Surrogate-model predictions

[estimated r2SCAN+rVV10] Mo(110)/N-terminated Ta₂N(1̄21̄1) interface (remark: this method has passed no lab check, and failed one on pairs that react): work of separation = 4.35 J/m²
[estimated r2SCAN+rVV10] Pa(101) (I4/mmm) on top of Sr₃As₄(110) (Fdd2) (remark: this method failed a lab check: work of separation): work of separation = 2.67 J/m²
[estimated r2SCAN+rVV10] F-43m LiZnN(100) on P4/nmm LiOH(001): work of separation = 0.58 J/m²
[estimated r2SCAN+rVV10] ThNi₂(101̄1) (P6/mmm) on top of ThRh₃(100) (Pm3̄m): work of separation = 4.4 J/m²
[estimated r2SCAN+rVV10] V(110)/rutile-structured TiO₂(101) interface (remark: this method failed a lab check: a work of adhesion's change between two substrates): work of separation = 3.19 J/m²
[estimated r2SCAN+rVV10] Fm-3m Rh(100) on P4/mmm FeNi(001): work of separation = 5.57 J/m²
[estimated r2SCAN+rVV10] MoSi₂(110) (I4/mmm) on top of Y₂BiO₂(101) (I4/mmm): work of separation = 1.33 J/m²
[estimated r2SCAN+rVV10] ThRh₃(110) (Pm3̄m) on top of Na₂Se(111) (Fm3̄m) (remark: this method failed a lab check: work of separation): work of separation = 1.21 J/m²
[estimated r2SCAN+rVV10] MoP(0001) (P6̄m2) on top of CoGe₂(201) (Cmce): work of separation = 4.35 J/m²
[estimated r2SCAN+rVV10] Ag(100) (Fm3̄m) on top of CuInS₂(103) (I4̄2d) (remark: this method failed a lab check: work of separation): work of separation = 1.32 J/m²
[estimated r2SCAN+rVV10] Mo₃Si(100) (Pm3̄n) on top of HfN(100) (Fm3̄m): work of separation = 2.99 J/m²
[estimated r2SCAN+rVV10] Fe₃Al₂Si₄(010) (Cmcm) on top of Ni(110) (Fm3̄m): work of separation = 4.82 J/m²
[estimated r2SCAN+rVV10] Ag(001)/Li₃PO₄(010) interface (remark: this method failed a lab check: a work of adhesion's change between two substrates): work of separation = 0.53 J/m²
[estimated r2SCAN+rVV10] RhTe(101̄0) (P6₃/mmc) on top of FePt(001) (P4/mmm): work of separation = 3.06 J/m²
[estimated r2SCAN+rVV10] Fm-3m Cu(110) on I4/mmm Ba2HfS4(110) (remark: this method failed a lab check: work of separation): work of separation = 1.27 J/m²
[estimated r2SCAN+rVV10] Pd(100) (Fm3̄m) on top of LiZnN(100) (F4̄3m) (remark: this method failed a lab check: work of separation): work of separation = 2.07 J/m²
[estimated r2SCAN+rVV10] TiN(100) (Fm3̄m) on top of BaNbO₃(110) (Pm3̄m): work of separation = 1.23 J/m²
[estimated r2SCAN+rVV10] Ir(111) on IrO2(110) (rutile structure) (remark: this method has passed no lab check, and failed one on pairs that react): work of separation = 2.35 J/m²
[estimated r2SCAN+rVV10] Pb(100) (Fm3̄m) on top of Ti₂Se(100) (Pnnm): work of separation = 1.94 J/m²
[estimated r2SCAN+rVV10] ZrB₂(101̄1) (P6/mmm) on top of NaBr(100) (Fm3̄m) (remark: this method failed a lab check: work of separation): work of separation = 0.55 J/m²
[estimated r2SCAN+rVV10] RbLaSe₂(101̄4) (R3̄m) on top of Hg₃S₂Cl₂(100) (I2₁3): work of separation = 0.84 J/m²
[estimated r2SCAN+rVV10] KAs(001) (P2₁2₁2₁) on top of SnTe(110) (Fm3̄m): work of separation = 0.55 J/m²
[estimated r2SCAN+rVV10] K₂PtCl₆(100) (Fm3̄m) on top of AgCd₂GaS₄(100) (Pmn2₁): work of separation = 0.32 J/m²
[estimated r2SCAN+rVV10] FeNi(001) (P4/mmm) on top of TaGe₂(0001) (P6₂22): work of separation = 3.9 J/m²